Calculated results with some random noise added

Formula, Symmetry, System, Functional, Remark, Result
monoclinic hafnia, P2₁/c, Hᵢ-Vac_{O} pair, approximate hybrid DFT (HSE06), the atom fills the vacancy, (3+/1+) thermodynamic transition level above the valence band edge 2.2 eV
4H-silicon carbide, -, vanadium replacing Si complexed with F replacing C, approximate hybrid DFT (HSE06), -, (0/1-) thermodynamic transition level above the valence band edge 2.58 eV
monoclinic zirconium dioxide, P2₁/c, Hᵢ-Hᵢ pair, approximate hybrid DFT (HSE06), -, (0/2-) thermodynamic transition level above the valence band edge 4.25 eV
tetragonal STO, I4/mcm, Vac_{Ti}-La_{Sr} pair, approximate hybrid DFT (HSE06), "sensitive to the host's soft mode; the perfect host can distort, which the reference lacks; the host may rearrange around La_Sr–v_Ti(+1); La_Sr–v_Ti can rearrange into a lower defect", (1+/3-) thermodynamic transition level above the valence band edge 1.04 eV